Output of a DFT surrogate for known or invented materials (not calculations).

Li2Mg5Al11Pt6 (C222_1, #20) was studied in ML-DFT-r2SCAN, where its light transmittance τ_v of a 10 nm layer equals 34 %.
Sr3Ag2Al7 (R-3m, #166) was studied in ML-DFT-r2SCAN, where its light transmittance τ_v of a 10 nm layer equals 24 %.
Within ML-DFT-r2SCAN, Ca2YAg3 (Cmmm) is found to have a light transmittance τ_v of a 10 nm layer of 52 %.
Sr2Cu3CrAs4 (P-4m2, #115) was studied in ML-DFT-r2SCAN, where its light transmittance τ_v of a 10 nm layer equals 37 %.
Within ML-DFT-r2SCAN, CuGeSiP3 (Cm, #8) is found to have a light transmittance τ_v of a 10 nm layer of 35 %.
Within ML-DFT-r2SCAN, Ho3Tm3BeCu3 (P3m1, #156) is found to have a light transmittance τ_v of a 10 nm layer of 32 %.
Within ML-DFT-r2SCAN, Sr5Ca4InGa3Au4 (P-4m2) is found to have a light transmittance τ_v of a 10 nm layer of 41 %.
Sr5Sn3 (I4/mmm, #139) was studied in ML-DFT-r2SCAN, where its light transmittance τ_v of a 10 nm layer equals 23 %.